Compound  Symmetry  System  Theory  Remark  Result
Sb2Te3(0001) grown on SrO(100), fit 2  -  -  ML-r²SCAN+rVV10  this method failed a lab check  work of separation per unit area 0.33 J/m²
AsO (arsenic monoxide)  P3m1  (11-20)-oriented surface  ML-r2SCAN  -  surface energy σ 0.09 J/m²
YTaO4 (yttrium tantalate)  P2/c  (1 1 -1)-oriented surface, from the bulk band edges  ML-r2SCAN  -  ionization energy 7.54 eV
Cu4HfGaGe2  P4/mmm  -  ML-r2SCAN  -  ħω_p 5.33 eV
RhCoMgS4  Imma  -  ML-r2SCAN  -  hole mass 2.23 m₀
a-Si0.24Se0.43S0.33  -  -  ML-r²SCAN+D3  a learned potential made the glass  energy of formation (E_form) -0.36 eV/atom
Fe3Pt on Si(001), with segregated Mg  -  -  ML-r2SCAN  -  energy per unit interface area 1.10 J/m²
MgNi4Y4  C2/m  -  ML-r2SCAN  -  shear modulus μ 23.1 GPa
a-Se0.5Ge0.25Te0.25  -  -  ML-r²SCAN+D3  a learned potential made the glass  estimated band gap E_g excluding band-tail states 1.40 eV
La2RaSe2F4(0 0 1)  I4/mmm  -  ML-r2SCAN  -  surface energy σ 0.41 J/m²
Ba4AsS2  Cmcm  -  ML-r²SCAN+rVV10  -  estimated VBM–CBM gap 0.00 eV
Mn2CoFe3  Pmma  -  ML-r²SCAN, quasi-harmonic to first order  -  average linear CTE at 300 K (r2SCAN) 12.6 ppm/°C